Estimates from a network trained on simulations:

ML-r2SCAN with HSE06 band edges gives VP on 6H-SiC(0001) (remark: this method failed a lab check) a barrier height ΦBn of 0.75 eV.